Neural-network predictions for real and hypothetical materials (not first-principles results).

formula; space group; case; functional; remark; result
Ti5Se4; I4/m; (121) surface; ML-RPBE; -; hydrogen adsorption energy calculated with the RPBE functional -0.24 eV
film of LaRh(010) on CdCN2(01-12); -; -; ML-r2SCAN+rVV10 with HSE06 band edges; this method failed a lab check; electron Schottky barrier 1.48 eV
ScPt on ZnO(10-10); -; -; ML-r2SCAN with HSE06 band edges; this method failed a lab check; electron Schottky barrier -0.26 eV
Ca2Pa2TlCu2Br15; C2/m; -; ML-r2SCAN+rVV10; -; effective mass of a hole (m*h) 11.9 mₑ
MgC20N2F28; P-1; Ge substitutional on C (GeC); an ML model of the study of a defect (r2SCAN+rVV10, against HSE06's band edges); further charges may be stable; ΔHf of the defect at EF = E_VBM + Eg/2 in its most favorable growth limit 3.78 eV
Sb2Te3; R-3m; Br substitutional on Te (BrTe); ML-r2SCAN+rVV10 with HSE06 band edges; further charges may be stable; donor level (0/+) above Ev 0.40 eV
IrAg; Pnma; (011) slab; ML-r2SCAN; -; meta-GGA (r2SCAN) adsorption energy for *C 2.65 eV
crystalline TiN on amorphous HfO2; -; -; ML-r2SCAN; "a learned potential made the glass; this method failed a lab check"; effective work function (EWF) 3.67 eV
ScPd/Ge(001) Schottky contact; -; -; ML-r2SCAN with HSE06 band edges; this method failed a lab check; electron Schottky barrier 0.28 eV
La3Ir on top of a-SiO2; -; -; ML-r2SCAN; "a learned potential made the glass; this method failed a lab check"; effective work function (EWF) 3.02 eV
GaAl2Sb3; Cc; Al vacancy, in the growth that favours it most; ML-r2SCAN with HSE06 band edges; further charges may be stable; E_form (EF at midgap) 1.86 eV
Mg2PtO4; P4_122; Mg vacancy hopping, ion charge: 2, path: the easiest; ML-r2SCAN on a learned potential's paths; -; barrier height for migration 0.71 eV